Approximate values from a learned model for possibly hypothetical materials (not first-principles results).

formula  space group  method  estimated VBM–CBM gap [eV]
Cs2RbInAs2  Ibam  ML-HSE06 hybrid DFT  1.20
Ag8Y8OS15  C2  ML-G0W0 with spin-orbit coupling  2.67
IScS2  P2/c  ML-HSE06 hybrid DFT  1.96
Cs2LiInAs2  Ibam  ML-HSE06 hybrid DFT  1.58
BSeO4F  R3  an ML model of an optimally tuned hybrid  8.81
KTeSbO6  Imma  ML-DD-RSH-CAM with spin-orbit coupling  4.84
MgZn2S3  Imm2  ML-HSE06 hybrid DFT  3.69
NiV2Cl6  R-3  ML-HSE06 hybrid DFT  2.80
Rb2Pd2US4  P-3m1  ML-HSE06+D3  0.06
CdInPS  P3m1  ML-HSE06 hybrid DFT  1.65
Sr3V3Cu2IrN9O5  P4mm  ML-HSE06 hybrid DFT  0.00
TaVO2  P-42_1m  ML-HSE06 hybrid DFT  0.00
ScAs3O6  R-3  ML-HSE06 hybrid DFT  4.45
Y2MnCrO6  P-1  ML-HSE06 hybrid DFT  2.67
BiSe2  C2/m  ML-GW (G0W0@r2SCAN)  1.18
PtAlSe3  Fm-3m  ML-HSE06+D3  0.00